Cs3InO6 in R32 / ML-r2SCAN / effective longitudinal optical phonon frequency 25.3 meV